| formula | functional | remark | result |
|---|---|---|---|
| Cs2ZrCl6(100)/Si(110) interface | ML-r²SCAN+rVV10 with HSE06 band edges | - | valence band offset Ev(Cs2ZrCl6) − Ev(Si) -2.3 eV |
| Si2CN4(100)/CaSc2O4(100) interface | ML-r²SCAN+rVV10 with HSE06 band edges | - | valence band offset Ev(Si2CN4) − Ev(CaSc2O4) 0.2 eV |
| Ho2O2Se(0001)/Sb2TeSe2(0001) interface | ML-r²SCAN+rVV10 with HSE06 band edges | 4f levels left out | valence band offset Ev(Ho2O2Se) − Ev(Sb2TeSe2) 0.2 eV |
| ScAlN2(010) [wurtzite (10-10)]/Ba2SnO4(001) interface | ML-r²SCAN+rVV10 with HSE06 band edges | - | valence band offset Ev(ScAlN2) − Ev(Ba2SnO4) 2.1 eV |
| GaSb(110)/BaSiO3(001) interface | ML-r²SCAN+rVV10 with HSE06 band edges | - | valence band offset Ev(GaSb) − Ev(BaSiO3) 3.6 eV |
| ZnP2(001)/SrTiO3(100) interface | ML-r²SCAN+rVV10 with HSE06 band edges | - | valence band offset Ev(ZnP2) − Ev(SrTiO3) 1.9 eV |
| Pnma Ca3AsN(110) on F-43m TiCoSb(110), fit 2 | ML-r²SCAN+rVV10 with HSE06 band edges | - | valence band offset Ev(Ca3AsN) − Ev(TiCoSb) 0.1 eV |
| PtS2(0001)/SrCaGe(001) interface | ML-r²SCAN+rVV10 with HSE06 band edges | - | valence band offset Ev(PtS2) − Ev(SrCaGe) -0.5 eV |
| Pca21 PtGeSe(010) on P63mc BeO(10-10) | ML-r²SCAN+rVV10 with HSE06 band edges | - | valence band offset Ev(PtGeSe) − Ev(BeO) 2.6 eV |
| Ba2OTe(001)/SrBiO3(011) interface | ML-r²SCAN+rVV10 with HSE06 band edges | - | valence band offset Ev(Ba2OTe) − Ev(SrBiO3) 0.1 eV |
| Ta3I7(110)/Th2N2Te(103) interface | ML-r²SCAN+rVV10 with HSE06 band edges | - | valence band offset Ev(Ta3I7) − Ev(Th2N2Te) -0.7 eV |
| RbSmS2(10-11)/RbLaO2(10-14) interface, fit 2 | ML-r²SCAN+rVV10 with HSE06 band edges | 4f levels left out | valence band offset Ev(RbSmS2) − Ev(RbLaO2) -0.3 eV |
| Ama2 Sr2SnS4(100) on Pmc21 ScAlN2(010) [wurtzite (10-10)] | ML-r²SCAN+rVV10 with HSE06 band edges | - | valence band offset Ev(Sr2SnS4) − Ev(ScAlN2) -1.1 eV |
| GaF3(01-12)/AgYTe2(001) interface | ML-r²SCAN+rVV10 with HSE06 band edges | - | valence band offset Ev(GaF3) − Ev(AgYTe2) -6.3 eV |
| R-3m NaInS2(10-14) on Cmc21 HfGeTe4(010) | ML-r²SCAN+rVV10 with HSE06 band edges | - | valence band offset Ev(NaInS2) − Ev(HfGeTe4) -1.4 eV |
| Sb2Se3(100)/SrCN2(01-12) interface | ML-r²SCAN+rVV10 with HSE06 band edges | - | valence band offset Ev(Sb2Se3) − Ev(SrCN2) 0.2 eV |
| Pnnm FeP2(101) on Fm-3m Mg2Sn(110) | ML-r²SCAN+rVV10 with HSE06 band edges | - | valence band offset Ev(FeP2) − Ev(Mg2Sn) -0.8 eV |
| YCuS2(100)/PbSe(110) interface | ML-r²SCAN+rVV10 with HSE06 band edges | - | valence band offset Ev(YCuS2) − Ev(PbSe) -0.9 eV |
| BaSiO3(001)/La2Pd2O5(110) interface | ML-r²SCAN+rVV10 with HSE06 band edges | - | valence band offset Ev(BaSiO3) − Ev(La2Pd2O5) -2.0 eV |
| I4/mmm Bi2O2Te(103) on Pm-3m KHgF3(100) | ML-r²SCAN+rVV10 with HSE06 band edges | - | valence band offset Ev(Bi2O2Te) − Ev(KHgF3) 1.7 eV |
| Te(10-10)/Li2AgSb(100) interface | ML-r²SCAN+rVV10 with HSE06 band edges | - | valence band offset Ev(Te) − Ev(Li2AgSb) -0.8 eV |
| F-43m BN(110) on Fm-3m RbCl(100) | ML-r²SCAN+rVV10 with HSE06 band edges | - | valence band offset Ev(BN) − Ev(RbCl) -0.2 eV |
| P4/ncc Sr3SiO5(110) on I-42d CuGaSe2(110), fit 2 | ML-r²SCAN+rVV10 with HSE06 band edges | - | valence band offset Ev(Sr3SiO5) − Ev(CuGaSe2) -1.1 eV |
| TaRuSb(100)/Sr2Sn(100) interface, fit 2 | ML-r²SCAN+rVV10 with HSE06 band edges | - | valence band offset Ev(TaRuSb) − Ev(Sr2Sn) -0.4 eV |